Values estimated by a neural network for real and hypothetical materials.

crystal  theory  remark  electron barrier [eV]
AlP(110) with a Mo₃Ge(100) overlayer  ML-r²SCAN+rVV10 with HSE06 band edges  this method failed a lab check  0.71
InGaZnO₄(112̄0) with a NbRu(110) overlayer  ML-r²SCAN+rVV10 with HSE06 band edges  this method failed a lab check  -0.14
Cmcm ScGe(111) on P63/mmc Na3As(0001)  ML-r²SCAN+rVV10 with HSE06 band edges  this method failed a lab check  -0.07
tetragonal GeO₂(100) with a Fe₃Si(111) overlayer  ML-r²SCAN+rVV10 with HSE06 band edges  this method failed a lab check  0.04
RbDyO₂(0001) with an Al(100) overlayer  ML-r²SCAN+rVV10 with HSE06 band edges  this method failed a lab check; 4f levels left out  4.27
I41md NbAs(001) on P42/mnm MgSb2O6(100)  ML-r²SCAN+rVV10 with HSE06 band edges  this method failed a lab check  -0.28
I4/mmm TaNi2(001) on P41212 SiO2(101)  ML-r²SCAN+rVV10 with HSE06 band edges  this method failed a lab check  3.00
CdSnAs₂(110) with a PdTe₂(0001) overlayer  ML-r²SCAN+rVV10 with HSE06 band edges  this method failed a lab check  -0.26
Pm-3m FeNi3(110) on I4mm BaSrTi2O6(100) [perovskite (110)]  ML-r²SCAN+rVV10 with HSE06 band edges  this method failed a lab check  0.18
rhombohedral Ga₂O₃(0001) with a HfMo₂(110) overlayer  ML-r²SCAN+rVV10 with HSE06 band edges  this method failed a lab check  0.54
Ag₂ZnSiO₄(010) with an ErMg(110) overlayer  ML-r²SCAN+rVV10 with HSE06 band edges  this method failed a lab check; 4f levels left out  0.03
P6/mmm TaB2(0001) on Fm-3m HfO2(111)  ML-r²SCAN+rVV10 with HSE06 band edges  this method failed a lab check  1.45
Pnma Ir2Si(010) on C2/c Y2SiO5(11-1)  ML-r²SCAN+rVV10 with HSE06 band edges  this method failed a lab check  2.80
NaI(100) with a MoB(001) overlayer  ML-r²SCAN+rVV10 with HSE06 band edges  this method failed a lab check  1.78
BiFeO₃(112̄0) with a ZrSi₂(001) overlayer  ML-r²SCAN+rVV10 with HSE06 band edges  this method failed a lab check  0.91
AgCl(100) with a CuAu(001) overlayer  ML-r²SCAN+rVV10 with HSE06 band edges  this method failed a lab check  0.69
P-6m2 MoC(10-11) on Pca21 ZrO2(110), fit 3  ML-r²SCAN+rVV10 with HSE06 band edges  this method failed a lab check  1.62
Sb₂S₃(100) with a NbP(101) overlayer  ML-r²SCAN+rVV10 with HSE06 band edges  this method failed a lab check  0.74
AgCl(100) with a BaMoO₃(100) overlayer  ML-r²SCAN+rVV10 with HSE06 band edges  this method failed a lab check  0.34
SnO₂(100) with a VN(100) overlayer, lattice match 2  ML-r²SCAN+rVV10 with HSE06 band edges  this method failed a lab check  -0.44
Cs₂S(101) with a Pa(110) overlayer  ML-r²SCAN+rVV10 with HSE06 band edges  this method failed a lab check  0.66
Ge(100) with a Mo₂C(010) overlayer  ML-r²SCAN+rVV10 with HSE06 band edges  this method failed a lab check  0.65
GaP(111)B with a LaRh₂(111) overlayer  ML-r²SCAN+rVV10 with HSE06 band edges  this method failed a lab check  1.28
KZnF₃(100) with a Bi(011̄2) overlayer  ML-r²SCAN+rVV10 with HSE06 band edges  this method failed a lab check  2.67
InP(110) with a Hf₅Ge₃(101̄0) overlayer, lattice match 2  ML-r²SCAN+rVV10 with HSE06 band edges  this method failed a lab check  0.39
Cu₂CdGeSe₄(001) with a WN(101̄0) overlayer  ML-r²SCAN+rVV10 with HSE06 band edges  this method failed a lab check  0.45
FeF₂(110) with a RuAl(100) overlayer  ML-r²SCAN+rVV10 with HSE06 band edges  this method failed a lab check  2.22
KHgF₃(100) with an YB₄(100) overlayer  ML-r²SCAN+rVV10 with HSE06 band edges  this method failed a lab check  -0.12
HfGeO₄(001) with a NbAu₂(112̄0) overlayer  ML-r²SCAN+rVV10 with HSE06 band edges  this method failed a lab check  1.92
BiInO₃(010) with a Cu(110) overlayer  ML-r²SCAN+rVV10 with HSE06 band edges  this method failed a lab check  1.61
In₄Sn₃O₁₂(011̄) with a Nb₂GaC(0001) overlayer  ML-r²SCAN+rVV10 with HSE06 band edges  this method failed a lab check  -0.66
CuNbO₃(111) with a hexagonal NbN(101̄0) overlayer, lattice match 3  ML-r²SCAN+rVV10 with HSE06 band edges  this method failed a lab check  1.10